# Machine-learning estimates for possibly hypothetical materials (not calculations)

ML-HSE06 + SOC run on Ge0.21875Si0.78125/Ge, pseudomorphic on Si(001) (remark: this method failed a lab check) finished: valence band offset ΔEv (positive if lower in Ge) = -0.84 eV
ML-DFT (r2SCAN) run on In5Y3Te4S8 in Ia-3d, temperature: 300 finished: average lattice thermal conductivity κL at 300 K without isotope scattering (Boltzmann transport equation, r2SCAN) = 1.01 W/(m K)